Formula  Space group  Case  Method  Defect formation enthalpy ΔHf [eV]
Ra7SrCa4O12  #2  neutral missing O atom, O-rich  ML-DFT (r2SCAN)  6.04
Cu2SiTe3  Cc  neutral Cu vacancy, Cu-rich  ML-DFT (r2SCAN)  -0.06